About these data: all values are estimated by a machine-learned model of the named method and are neither calculated nor measured. Some random noise has been added.

Within the estimated r²SCAN+rVV10 approximation, the impurity-modified work of separation for tetragonal zirconia-type HfO$_{2}$(101) coated with Ir(111), with F at a dose of 1.1e15 cm^-2 at the boundary (remark: this method failed a lab check: a work of adhesion's change between two substrates) takes the value about 2.41 J/m^2.
Density functional theory with estimated r²SCAN+rVV10 puts the work of separation after relaxation for C-terminated Ti$_{3}$AlC(111) covered first with P at 9.5 atoms per nm² and then with Ta(110) (remark: this method has passed no lab check, and failed one on pairs that react) at about 3.20 J/m^2.
Result for an interface holding F at a dose of 2.3e14 cm^-2 between Au(111) and SrO(001) (remark: this method failed a lab check: a work of adhesion's change between two substrates), estimated r²SCAN+rVV10 level, work of separation after relaxation: about 0.8 J/m^2.
For the TiN(001)/polar orthorhombic hafnia-type ZrO$_{2}$(100) interface with 9.3e14 atoms/cm² of S (remark: this method failed a lab check: a work of adhesion's change between two substrates), the estimated r²SCAN+rVV10 relaxed adhesion energy (work per area to split the interface, minimized over which surface keeps the impurity) is about 0.38 J/m^2.
According to estimated r²SCAN+rVV10, the impurity-modified work of separation for an interface holding 0.42 ML of H between TiN(001) and rock salt-type TaN(110) (remark: this method has passed no lab check, and failed one on pairs that react) equals 0.9 J/m^2.
The work of separation for the interface between Sn(100) and Hf-terminated SrHfO$_{3}$(101) containing H at an areal density of 6.0 nm^-2 (remark: this method failed a lab check: a work of adhesion's change between two substrates), according to estimated r²SCAN+rVV10, is 0.3 J/m^2.
Entry for Pt(001) in contact with O-terminated PdCoO$_{2}$(0001) across an interface containing 0.36 ML of S (remark: not checked against measurements): estimated DFT (r2SCAN) relaxed interfacial work of separation = 0.0 J/m^2.
For the impurity-modified work of separation for an interface holding 9.9 atoms of C per square nanometre between W(110) and Nb$_{2}$O$_{5}$(111) (remark: this method failed a lab check: a work of adhesion's change between two substrates), the estimated r²SCAN+rVV10 value is 0.70 J/m^2.
Note on an interface holding 1.4e15 atoms/cm² of B between Cr(110) and ZrN(110) (remark: not checked against measurements): film-substrate work of separation (including relaxation, with the impurity remaining on the surface where it is more stable) with estimated DFT (r2SCAN) is 4.2 J/m^2.
